Learned estimates of DFT results for real and hypothetical materials:

At the ML-r2SCAN level, intermetallic BaMg2ZnMn (#107) shows a permittivity at 633 nm (ε1) of -8.9. At the ML-r2SCAN level, BaAgIn2Al (I4mm) shows a universal anisotropy index of 0.40. At the ML-r2SCAN+rVV10 and r2SCAN level, sodium copper aluminum sulfide (NaCuAl2S4) (#30) shows an elastic constant (C33) of 89 GPa. According to ML-r2SCAN and r2SCAN+rVV10, rubidium strontium arsenide (RbSrAs) (#129) has a reflectance below the gap of 0.154. According to ML-r2SCAN, hafnium tantalum carbide (HfTa2C2) (#166) has an interband ε2 (1 eV) of 31.3. According to ML-r2SCAN+rVV10 and r2SCAN, magnesium mercury sulfide (MgHg2S3) (#44) has an electron Frohlich coupling of 0.66. According to ML-r2SCAN, intermetallic Mo2IrNi2 (#58) has a Debye temperature of 443 K. According to ML-r2SCAN, Li2(NH3SiH3)(SiH4)2 (#62) has an electron density of states mass of 1.93 m_e. According to ML-r2SCAN, a neutral O vacancy in RbPd2O3 (R-3m) (O-rich) has a change of net moment of 0.01 μB. According to ML-r2SCAN+U+rVV10 shifted to the HSE06 gap, cobalt vanadium oxide (Co5VO12) (#46) has a direct absorption at 589 nm of 0.9 per μm. According to ML-DD-RSH-CAM, a Sn-for-In substitution in ordered AgIn0.5Al0.5Te2 (#82) (remark: further charges may be stable) has a transition level below conduction band (0/-1) of 0.35 eV. At the ML-r2SCAN shifted to the HSE06 gap level, Rb7EuSb2Rh2O14 (#143) shows a refractive index at 589 nm (along c) of 1.89. According to ML-r2SCAN+rVV10, against HSE06's band edges, an interstitial H atom in BaAgTeF (#123) has a defect's deepest level, from the nearer band edge of 0.98 eV. At the ML-r2SCAN level, TaZn2Ir3Pd8 (C2/m) shows an interband ε2 (3 eV) of 16.5. At the ML-HSE06 level, potassium barium bromide (KBaBr3) (#2) shows a reflectance below the gap of 0.0628. At the ML-r2SCAN+U and HSE06 level, Ba4Hf3O10 (Cmce) shows a highest polar longitudinal frequency of 742 cm-1.